Estimates from a network trained on simulations (not first-principles results)

When UO (uranium monoxide) (space group R-3m) is calculated with ML-r2SCAN, the reflectance at a wavelength of 633 nm is 55.4 %. We ran ML-r2SCAN on MgAg4Sn2 (space group R-3m) and found that its reflectance at a wavelength of 633 nm is 62.4 %. When Sr2AuSn (space group P4/mmm) is calculated with ML-r2SCAN, the reflectance at a wavelength of 633 nm is 60.8 %. When Pd18Rh5W5Au12 (space group P4/mmm) is calculated with ML-r2SCAN, the reflectance at a wavelength of 633 nm is 67.5 %. When Ca2Y2HgTe3 (space group P3m1) is calculated with ML-r2SCAN+rVV10, the reflectance at a wavelength of 633 nm is 28.3 %. We ran ML-r2SCAN on Pd2YNi4Co2 (space group C2/m) and found that its reflectance at a wavelength of 633 nm is 63.9 %. When Zr2ZnGa3 (space group P6_3/mmc) is calculated with ML-r2SCAN, the reflectance at a wavelength of 633 nm is 51.9 %. When LaO2Al (space group R-3m) is calculated with ML-r2SCAN, the reflectance at a wavelength of 633 nm is 46.7 %. We ran ML-r2SCAN on La2NiIr2 (space group Immm) and found that its reflectance at a wavelength of 633 nm is 55.0 %. We ran ML-r2SCAN on CaZr3NiRh2C2 (space group P4/mmm) and found that its reflectance at a wavelength of 633 nm is 47.7 %. We ran ML-r2SCAN+rVV10 on BaRb2Bi2 (space group P4/nmm) and found that its reflectance at a wavelength of 633 nm is 26.6 %. When La5Rh3In2 (space group I213) is calculated with ML-r2SCAN, the reflectance at a wavelength of 633 nm is 48.7 %. When WIr2Zn (space group P4/mmm) is calculated with ML-r2SCAN, the reflectance at a wavelength of 633 nm is 58.1 %. We ran ML-r2SCAN on CuAu2Zn3 (space group Cmmm) and found that its reflectance at a wavelength of 633 nm is 76.2 %. When SrSc2B (space group P4/nmm) is calculated with ML-r2SCAN, the reflectance at a wavelength of 633 nm is 52.6 %. When Ge2IrIn3 (space group P6_3/mmc) is calculated with ML-r2SCAN, the reflectance at a wavelength of 633 nm is 58.4 %.